the ZrPbO<sub>4</sub> (0 1 0) surface in P2/c was studied in ML-r2SCAN+rVV10, where its γ<sub>surf</sub> equals 1.23 J/m².
The (10-1) surface of KCdSbTe3 in P21/m was studied in ML-r2SCAN+rVV10, where its ionization energy equals 4.13 eV.
the Zr (0001)/CuAl2-type Ta<sub>2</sub>Si (101) interface was studied in ML-r2SCAN+rVV10 (remark: this method failed a lab check), where its ideal work of separation equals 4.22 J/m².
Within ML-r2SCAN+rVV10 with HSE06 band edges, Ag(001) on Al-ended LiAlO2(101) (γ-LiAlO2 structure) is found to have an electron injection barrier of 3.25 eV.